Estimates, from a fitted model

Columns: ML-estimated lattice constant a [angstroms]; ML-estimated atomic volume [Å³]; ML-estimated point of fusion [K]; ML-estimated highest optical mode frequency [cm⁻¹]
Fe1.07Te0.75Sn0.25 (P4/nmm, #129): 4.03, 20.2, 1150, 252
LuFe2Sb (Fm-3m, #225): 6.25, 16.85, 1712, 245
K3SiF7 (P4/mbm, #127): 7.8, 14.94, 893, 728
Sr0.2Ca0.8Al2Ge2 (P-3m1, #164): 4.12, 22.0, 1276, 352
LiAg2F6 (P42nm, #102): 4.84, 12.86, 650, 568
YbCu11.3Al0.7 (I4/mmm, #139): 8.5, 13.15, 1230, 321
Sc3Al (P63/mmc, #194): 5.71, 21.8, 1621, 283
Rb4SiO4 (P42/n, #86): 11.1, 20.1, 1088, 877
Ba2ClH3O6 (P-62m, #189): 7.1, 14.03, 874, 2336
HfSiTb0.25Se0.75 (P4/nmm, #129): 3.91, 18.85, 2119, 353
CrSF (P4/nmm, #129): 3.81, 14.89, 1279, 464
Mo3Os0.22Ru0.78 (Pm-3n, #223): 5.03, 15.19, 2209, 286
Sr3In0.94Co1.06O6 (R-3c, #167): 9.1, 13.66, 1855, 596
Cs2NbCl6 (Fm-3m): 10.4, 30.5, 893, 339
Y18Al9Fe2Si8 (P4/mbm): 9.0, 22.5, 1695, 357
Sr3LuB3O9 (P63cm, #185): 9.5, 12.68, 1801, 1352